crystal & space group & case & theory & remark & transition level ε(+/0) measured from the VBM [eV] \\
\hline
Ba(OH)Cl & Pnma & H vacancy & ML-DD-RSH-CAM & further charges may be stable & 2.05 \\
Bi₂Cd₄O₉ & P3̄c1 & lead-on-bismuth substitution & ML-DFT-HSE06 & further charges may be stable & 0.36 \\
PtF4 & Fdd2 & interstitial H & ML-DFT-HSE06 & further charges may be stable & 1.48 \\
SrAs & P6̄2m & oxygen-on-arsenic substitution & ML-DFT-HSE06 & further charges may be stable & 0.16 \\
MgSe & Fm-3m & Sb on Se's site & ML-DFT-HSE06 & further charges may be stable & 0.75 \\
Sr₂ScInS₅ & Cmc2₁ & zirconium-on-scandium substitution & ML-r²SCAN with HSE06 band edges & further charges may be stable & 2.27 \\
HgZnTe2 & P-4m2 & Te on Hg's site & ML-DD-RSH-CAM & further charges may be stable & 0.32 \\
potassium metatitanate & Cmcm & barium-on-potassium substitution & ML-r²SCAN with HSE06 band edges & further charges may be stable & 4.43 \\
LaCaCuTe₃ & Cmcm & calcium-on-lanthanum antisite & ML-r²SCAN+rVV10 with HSE06 band edges & further charges may be stable & 0.01 \\
Sr₄Si₂SeS₈ & P4₂/mnm & missing silicon atom & ML-DFT-HSE06 & further charges may be stable & 0.78 \\
Be4ZnSe4S & F-43m & Se on Be's site & ML-DFT-HSE06 & further charges may be stable & 0.88 \\
Sr₂RuIrO₆ & R3̄ & platinum-on-strontium substitution & ML-DFT-HSE06 & further charges may be stable & 0.47 \\
ScMoSbO₆ & Pc & hydrogen at an interstitial site & ML-r²SCAN with HSE06 band edges & further charges may be stable & 1.75 \\
In₂AlSb₃ & I4̄m2 & tin-on-indium substitution & ML-r²SCAN+rVV10 with HSE06 band edges & further charges may be stable & 0.93 \\
Ge₂Si₅H₂ & Aem2 & missing hydrogen atom & ML-DD-RSH-CAM & further charges may be stable & 0.52 \\
Ta₂Pd₃Se₈ & Pbam & nickel-on-tantalum substitution & ML-DFT-HSE06 & further charges may be stable & 0.29 \\
lanthanum orthoniobate & C2/c & lanthanum self-interstitial & ML-r²SCAN with HSE06 band edges & further charges may be stable & 4.19 \\
LiCuCO₃ & P2₁/c & missing oxygen atom & ML-DD-RSH-CAM & further charges may be stable & 1.75 \\
K2OsCdH6 & P-3m1 & Os vacancy & ML-DD-RSH-CAM & further charges may be stable & 2.61 \\
Sr3BiN & Pm-3m & interstitial H & ML-DFT-HSE06 & further charges may be stable & 0.92 \\
calcium ethanedioate & Pmna & nitrogen-on-oxygen substitution & ML-DFT-HSE06 & further charges may be stable & 2.53 \\
ordered MgSiAs₁.₅P₀.₅ & C2 & strontium-on-magnesium substitution & ML-r²SCAN with HSE06 band edges & further charges may be stable & 0.07 \\
Ba₄Nb₂O₉ & P6₃/m & nitrogen-on-oxygen substitution & ML-r²SCAN with HSE06 band edges & further charges may be stable & 1.75 \\
Ca₂TiO₄ & Pnma & vanadium-on-titanium substitution & ML-DFT-HSE06 & further charges may be stable & 3.44 \\
Mn2MoO4 & Cmmm & interstitial H & ML-DFT-HSE06 & further charges may be stable & 1.49 \\
ZrGe₂O₆ & P4₂/mnm & iron-on-germanium substitution & ML-r²SCAN with HSE06 band edges & further charges may be stable & 1.00 \\
K₂LiAlH₆ & R3̄m & aluminum self-interstitial & ML-r²SCAN with HSE06 band edges & further charges may be stable & 2.99 \\
Ga3SbAs2 & Cmc21 & Sn on As's site & ML-DFT-HSE06 & further charges may be stable & 0.01 \\
MoOBr₄ & I4 & missing bromine atom & ML-DFT-HSE06 & further charges may be stable & 1.17 \\
Cu₂CdSiS₄ & Pmn2₁ & indium-on-cadmium substitution & ML-DD-RSH-CAM & further charges may be stable & 2.12 \\
Ca₄ZrN₄ & P1̄ & missing nitrogen atom & ML-DD-RSH-CAM & further charges may be stable & 2.55 \\
magnesium silicon diphosphide & P4₁2₁2 & missing phosphorus atom & ML-DFT-HSE06 & further charges may be stable & 1.18 \\